Values estimated by a neural network for possibly hypothetical materials (not first-principles results)

compound, space group, theory, B/G ratio
Cu3IrC4, "C2/m, no. 12", ML-r2SCAN meta-GGA, 2.51
CaScTaGa6Ru3, P3m1, ML-r2SCAN meta-GGA, 2.32
Pu4Ga14NiN14, "Pmmm, no. 47", ML-r2SCAN meta-GGA, 1.71
As3Ga, P42/n, ML-r2SCAN meta-GGA, 1.47
La3Ni3Sn, Cmcm, ML-r2SCAN meta-GGA, 4.56
La4HfIn3, C2/c, ML-r2SCAN meta-GGA, 2.28
RaICl, P-42m, ML-r²SCAN+rVV10, 2.12
LaIr2SnBi, P4/nmm, ML-r2SCAN meta-GGA, 3.99
ScTe5, "Cm, no. 8", ML-r²SCAN+rVV10, 1.77
Mg2OS, "P3m1, no. 156", ML-r2SCAN meta-GGA, 2.38
Sr2Pd6InP, "R-3m, no. 166", ML-r2SCAN meta-GGA, 4.07
RhIr3Ga4, "Cmcm, no. 63", ML-r2SCAN meta-GGA, 3.52
AgSiTeO6, C2/c, ML-r2SCAN meta-GGA, 2.15
MnRh5, "P-62m, no. 189", ML-r2SCAN meta-GGA, 2.24
PdRhBi, "F-43m, no. 216", ML-r2SCAN meta-GGA, 7.85
Ca2CuRh3O8, "R3m, no. 160", ML-r2SCAN meta-GGA, 4.45
HfCeNS, "P6_3mc, no. 186", ML-r2SCAN meta-GGA, 1.56
La8Zn9Si18Ru3Rh2, P21/m, ML-r2SCAN meta-GGA, 1.80
Sr2PtZn3Si4, "P-4m2, no. 115", ML-r2SCAN meta-GGA, 2.07
Ba2Au2BiSe, "P-6m2, no. 187", ML-r²SCAN+rVV10, 2.10
TaRuZnGa, "I-4m2, no. 119", ML-r2SCAN meta-GGA, 4.07
Sc2Ti2Li, "Cmmm, no. 65", ML-r2SCAN meta-GGA, 2.11
Hf8Ta3W2C12, "Cmmm, no. 65", ML-r2SCAN meta-GGA, 1.42
Ta4NiGe, "P4/mcc, no. 124", ML-r2SCAN meta-GGA, 1.74